{"formula": "monoclinic C₁₂H₁₂Br₄Cu₂N₆", "sg": "No. 15", "xc": "ML-HSE06", "estimated band gap [eV]": 2.2}
{"formula": "trigonal Ta₃Mn₈Ga", "sg": "No. 156", "xc": "ML-r2SCAN", "bulk modulus B0 [GPa]": 107}
{"formula": "triclinic HfCO₄(011̄) surface", "sg": "No. 2", "xc": "ML-r2SCAN", "ΔE_ads(NH₃) at the r²SCAN level [eV]": -1.2}
{"formula": "triclinic Be₂OI", "sg": "No. 2", "xc": "ML-r2SCAN+rVV10", "bulk modulus B0 [GPa]": 28}
{"formula": "cubic GeTe (100)/tetragonal ZnP₂ (001) junction", "xc": "ML-r2SCAN+rVV10", "remark": "this method failed a lab check", "work of separation [J/m^2]": 0.6}
{"formula": "ScCo2Cu2", "sg": "I4/mmm", "xc": "ML-r2SCAN", "remark": "without LO-TO splitting", "ω_max(Γ) [1/cm]": 300}
{"formula": "orthorhombic Sr₂MgNbAl₂Ga", "sg": "No. 63", "xc": "ML-r2SCAN", "plasma frequency ωp [eV]": 2.4}
{"formula": "glassy Zr-Ta-Sc-O (cation ratio Zr:Ta:Sc = 76:13:11)", "xc": "ML-r2SCAN+rVV10", "remark": "a learned potential made the glass", "ΔE_form [eV atom⁻¹]": -3.6}
{"formula": "amorphous Pr2O3 on 4H-SiC", "xc": "ML-r2SCAN with hybrid band edges, after melting in r2SCAN", "remark": "this method failed a lab check; 4f levels left out", "Ec(Pr₂O₃) - Ec(4H-SiC) [eV]": -0.3}
{"formula": "tetragonal VPbWO₆", "sg": "No. 88", "xc": "ML-HSE06", "high-frequency dielectric constant": 5.1}
{"formula": "arsenopyrite iron arsenic sulfide", "case": "Cl substituting for S (Cl_{S}), in the growth that favours it most", "xc": "ML-r2SCAN with HSE06 band edges", "remark": "further charges may be stable", "formation energy (EF = Eg/2) [eV]": 1.8}
{"formula": "monoclinic O₂₈H₂₀Cl₆N₄", "sg": "No. 13", "xc": "ML-r2SCAN+rVV10", "CBM effective mass [m0]": 15}
{"formula": "interface of Si₀.₀₉₃₇₅Ge₀.₈₄₃₇₅Sn₀.₀₆₂₅ with Si₀.₁₅₆₂₅Ge₀.₈₁₂₅Sn₀.₀₃₁₂₅, coherently strained to (001)-oriented GaP₀.₈₁₂₅Sb₀.₁₈₇₅", "xc": "ML-HSE06 + spin-orbit coupling", "remark": "this method failed a lab check", "Ev(Si₀.₀₉₃₇₅Ge₀.₈₄₃₇₅Sn₀.₀₆₂₅) - Ev(Si₀.₁₅₆₂₅Ge₀.₈₁₂₅Sn₀.₀₃₁₂₅) [eV]": 0.1}
{"formula": "triclinic C₁₃H₈CuN₄O₆", "sg": "No. 2", "xc": "ML-r2SCAN+rVV10", "E_form [eV atom⁻¹]": -0.2}
{"formula": "hexagonal SrAs (101̄0) covered by tetragonal ZrO₂ (100)", "xc": "ML-r2SCAN+rVV10 with HSE06 band edges", "Ev(ZrO₂) - Ev(SrAs) [eV]": -4.0}
{"formula": "NaCu4Sb3", "sg": "P63/mmc", "case": "(10-12) surface", "xc": "ML-r2SCAN+rVV10", "surface energy [J/m^2]": 0.6}
{"formula": "Li4InCr3O8", "sg": "P2/m", "xc": "ML-HSE06", "estimated band gap [eV]": 4.7}
{"formula": "tetragonal Sr₁₅Lu₂Al₆Ga₃Pt₁₄", "sg": "No. 119", "xc": "ML-r2SCAN", "ρ(300 K) [μΩ cm]": 76}
{"formula": "monoclinic CaBe₂Tl₂Ti₂O₁₀", "sg": "No. 14", "case": "temperature: 300", "xc": "ML-r2SCAN", "κL (avg., isotopically pure, 300 K, r2SCAN-BTE) [W m⁻¹ K⁻¹]": 2.2}
{"formula": "tetragonal TbY₆Ti₂Al₂S₁₆", "sg": "No. 134", "xc": "ML-DD-r2SCANH with spin-orbit coupling", "remark": "4f levels left out", "estimated band gap [eV]": 1.3}
{"formula": "bilayer Pd2SbSe2", "xc": "ML-r2SCAN+rVV10", "remark": "this method failed a lab check", "work of separation [J/m^2]": 0.57}
{"formula": "CuGa5Se8", "sg": "C2", "xc": "ML-r2SCAN", "electronic part of the relative permittivity at the r²SCAN level": 7.9}
{"formula": "Si covered by ScO₀.₉₁N₀.₃₉", "xc": "ML-r2SCAN with hybrid band edges", "remark": "a learned potential made the glass; this method failed a lab check", "Ec(Sc₁O₀.₉₁N₀.₃₉) - Ec(Si) [eV]": 1.1}
{"formula": "interface of Si₀.₁₈₇₅Ge₀.₇₅Sn₀.₀₆₂₅ with Ge, coherently strained to (110)-oriented Si", "xc": "ML-HSE06 + spin-orbit coupling", "remark": "this method failed a lab check", "Ec(Ge) - Ec(Si₀.₁₈₇₅Ge₀.₇₅Sn₀.₀₆₂₅) [eV]": 0.2}